Output of a DFT surrogate for known or invented materials

Formula, Symmetry, Case, Theory, Remark, Result
MgMnTi(NiC₄)₃, "Cc, no. 9", -, ML-PBEsol+U, -, size of hydrostatic d 2.5 pC/N
LaWO₄, "Pmmm, no. 47", -, ML-r2SCAN+U, -, longitudinal sound speed 5.6 km/s
CaNpF₆, "Fm3̄m, no. 225", at 300 kelvin, ML-r2SCAN, -, median lifetime (heat carriers) 2.7 ps
CaBeInRh₂, "P3m1, no. 156", -, ML-r2SCAN, -, absorption of a small sphere in water (700 to 1350 nm) 5.5 μm²/μm³
Co2ZnGa, Pm, -, ML-r2SCAN, -, permittivity at 633 nm (ε1) -3
MnAl₂TeO₃, "P1, no. 1", at 300 kelvin, ML-r2SCAN+rVV10, -, median free path (heat carriers) 66 nm
W3ZrMg7, Cmcm, -, ML-r2SCAN, -, elastic constant (C66) 47 GPa
NaRb4F5, P-3m1, -, ML-r2SCAN, -, distance to the next conduction band 1.7 eV
film of Ru(0001) on Mo₂C(101), -, -, ML-r2SCAN+rVV10, -, spacing 1.8 Å
ZnSc5, P-3m1, -, ML-r2SCAN, -, plasmonic quality −ε1/ε2 at 633 nm 0.1
YMnNiSi2, I-4m2, -, ML-r2SCAN, -, unscreened plasma energy of free electrons 3.9 eV
Zn₂SiSnSb₃P, "P6₃, no. 173", -, ML-r2SCAN, -, largest longitudinal e 0.1 C/m²
Y₅Cu₂Se, "I4/mcm, no. 140", "neutral Y vacancy, Y-rich limit", ML-r2SCAN, -, change of net moment 0.0 μB
melt-quenched amorphous Si₀.₇₈B₀.₂₂O₀.₈₅N₀.₆₉, -, -, ML-r2SCAN+rVV10, a learned potential made the glass, mean bond length 1.63 Å
La3ScAl2O9, P-3c1, at 300 K, ML-r2SCAN, -, isochoric heat capacity 2.7 MJ/(m³ K)
ordered Hg₀.₅Zn₀.₅Se, "P4̄m2, no. 115", -, ML-r2SCAN+rVV10, -, minimum lattice thermal conductivity 0.44 W/(m K)
germanium disulfide, "P1̄, no. 2", -, ML-r2SCAN+SOC, -, conduction spin splitting coefficient α 0.000 eV Å
silica, "P3₂21, no. 154", "substitutional Ba impurity at the Si site, at the chemical potential limit most favorable to the defect", ML-r2SCAN with HSE06 band edges, further charges may be stable, formation energy with Fermi level at valence band top (charge -1) 9.1 eV
InSCl, R3m, -, ML-r2SCAN+rVV10, -, gap slope with pressure -8 meV/GPa
Ti4AgZn, P4/mmm, -, ML-r2SCAN, -, reflectance (633 nm) 60 %
Cr₂Co₃Zn, "Cmmm, no. 65", -, ML-r2SCAN, -, largest spin moment within a sphere 2.0 μB
InSnSb, "R3m, no. 160", -, ML-r2SCAN, -, mean sound speed 1.9 km/s
HgTeI₂, "Pnma, no. 62", -, ML-r2SCAN+rVV10, -, hole density of states mass 2.6 m_e
YZnGa₂Sc, "I4̄m2, no. 119", -, ML-r2SCAN, -, reflectance (550 nm) 50 %
AcBr₂Cl, "Cmcm, no. 63", -, ML-r2SCAN+SOC, -, valence spin splitting 0.0 meV
interface of AlAs₀.₈₁₂₅P₀.₁₈₇₅ with Hg₀.₀₆₂₅Mg₀.₉₃₇₅S₀.₈₁₂₅Se₀.₁₈₇₅ on a (001) GaP substrate, -, -, ML-HSE06+SOC, -, estimated first layer's gap 1.7 eV
Sm3Ru4P4, Immm, -, ML-r2SCAN, -, lowest plasma frequency 2.2 eV
LiMg₂In₃, "P4/mmm, no. 123", -, ML-r2SCAN, -, colour CIELAB (L*) 92
Hf2TaIr, P4/mmm, -, ML-r2SCAN, "probably metallic, and in good metals electrons carry most of the heat", minimum lattice thermal conductivity 0.63 W/(m K)
ordered Mg₀.₅Cd₀.₅S, "R3m, no. 160", -, ML-r2SCAN+rVV10 and r2SCAN, -, largest clamped film e31f 0.36 C/m²
Sc6AlFe3, P1, -, ML-r2SCAN, -, interband ε2 (0.5 eV) 59
Ca₂MgCu₂Ga₃, "C2, no. 5", -, ML-r2SCAN, -, states at the Fermi level 0.40 per eV per atom